Estimates, from a fitted model

# ML-estimated C_44 [GPa]; ML-estimated Young's modulus [GPa]; ML-estimated Debye temperature [K]; ML-estimated melting point T_m [K]
YbGe3, 52 115 290 1107
Mg3Ag2I8, 5.8 20.6 120 696
Ta0.1W0.9, 144 390 370 3435
Ge2V, 101 252 490 1442
As3.28O15Sb0.72Sr5, 36.7 97 380 1675
Ba0.8Eu0.2, 10.3 14.2 110 971
Ti0.98Ni0.02B1.97, 262 572 1200 3410
LiCaF3 (Pm-3m), 45.0 107 550 1194
B0.95Si0.15Rh, 123 298 510 1821
Fe3CoSn2, 51 144 330 1299
TaB12, 264 464 860 2279
MoGa1.7Sn0.3, 74 190 340 1422
Mn3Al2(GeO4)3, 89 208 610 1764
Nb0.18Mo0.82, 100 301 430 2612
Fe3O7Ta, 78 201 500 1762
OTc, 79 215 440 1859
K2AgBiCl6, 7.8 21.2 170 711
TiAl12, 46.0 113 460 1048
V2.94Nb0.06Sb7, 32.4 100 250 1248
Sn(WO4)2, 29.4 80 310 1530
Cr0.18Sc1.82O3, 89 228 680 2540
Cd2Sn, 16.2 43.3 180 522
MgSn, 14.4 42.6 220 782
CaS5 (P6/mmm), 12.0 34.2 260 707
Si0.15As1.85 (R3m), 20.4 60 250 797
CsRbCl2, 5.6 21.6 160 895
Hf0.75W0.25, 39.7 115 180 2236
CoAu, 78 145 250 1388
Ba2Yb3Te6As3O26, 35.7 87 310 1407
GdI, 20.6 45.1 160 1453
cerium oxyselenide, 46.4 123 310 2367
Gd6TeO12 (R-3), 76 182 410 2379